ML estimates for possibly hypothetical materials:

Sr2Ca4Cd3Pb6O21 (space group P2/c) by ML-HSE06 -> refraction index 2.14
Zn2S2N3H3F5 (space group C2/c, No. 15) by ML-r²SCAN+U and HSE06 -> refraction index 1.607
SrBiAuSe3 (strontium bismuth gold selenide) (space group Cmcm, No. 63) by ML-r²SCAN and r²SCAN+rVV10 -> refraction index 3.27
ordered CdSi0.5Ge0.5P2 (space group I-4, No. 82) by ML-HSEsol, of the electrons alone, at long wavelengths -> refraction index 3.08
MgFe2F8 (magnesium iron fluoride) (space group C2, No. 5) by ML-r²SCAN+U and HSE06 -> refraction index 1.519
InHgPSe (space group R3m, No. 160) by ML-HSE06 -> refraction index 3.11
Na2Se (sodium selenide) (space group Fm-3m, No. 225) by ML-HSE06 -> refraction index 1.87
CsBPO4F (space group Cc, No. 9) by ML-r2SCAN -> refraction index 1.531